Machine-learning estimates, not calculations

alpha-quartz SiO2 in P3221, vacancy of O next to interstitial Cu / estimated HSE (remark: shallow levels aren't counted) / (0/+1) defect level above the top of the valence band 5.53 eV
β-silicon carbide, complex of Au replacing C and a K interstitial / ML-HSE (remark: shallow levels aren't counted) / (+1/+2) defect level above the top of the valence band 0.35 eV
sapphire (alumina), complex of Fe replacing Al and a Li interstitial / surrogate HSE (remark: shallow levels aren't counted) / (−1/0) defect level above the top of the valence band 6.74 eV
ZrSiO4 (zirconium silicate) in I4_1/amd, complex of Hf replacing Si and a vacant Zr site / ML-estimated HSE (remark: shallow levels aren't counted) / (−4/−2) defect level above the top of the valence band 2.23 eV
zincite (zinc oxide), complex of Ga replacing O and La replacing Zn / surrogate HSE (remark: shallow levels aren't counted) / (+2/+4) defect level above the top of the valence band 0.55 eV
ordered Hf0.5Zr0.5O2 in Pc, complex of Ga replacing Hf and a H interstitial, ordered alloy / surrogate HSE (remark: shallow levels aren't counted) / (−2/0) defect level above the top of the valence band 4.23 eV
ceria (CeO2) in Fm-3m, complex of Sc replacing Ce and a vanadium interstitial / estimated HSE (remark: shallow levels aren't counted) / (−1/0) defect level above the top of the valence band 3.21 eV
monoclinic zirconia, complex of F replacing O and a Li interstitial / surrogate HSE (remark: shallow levels aren't counted) / (0/+1) defect level above the top of the valence band 4.81 eV